Machine-learning estimates for real and hypothetical materials.

crystal	space group	system	functional	result
Ge4Ni3Se8	R-3m	-	ML-r²SCAN+rVV10	density of states at the Fermi level 0.38 per eV per atom
AlO12W4	Fmmm	-	ML-r²SCAN+U	ρ_0λ product 37 ×10⁻¹⁶ Ω m²
potassium hexafluoroiridate(IV) (K2IrF6)	P-3m1	-	ML-r²SCAN0, of the electrons alone, at long wavelengths	index of refraction (n) 1.50
CaCdMnNbO6	I4/mmm	-	ML-r²SCAN+U	hole density-of-states effective mass 2.2 m_e
CoRb2Se2	Ibam	temp. 300 K	ML-DFT (r2SCAN)	phonon thermal conductivity 1.1 W/mK
F6O2Zn2	P-1	-	ML-DFT (r2SCAN)	transverse wave speed c_T 2.0 km/s
Cu6Ga2In6Ni	Pmmn	-	ML-DFT (r2SCAN)	ε_2^inter(1 eV) 36
MnAlZrO5	P-1	-	ML-r²SCAN+U	hole density-of-states effective mass 6 m_e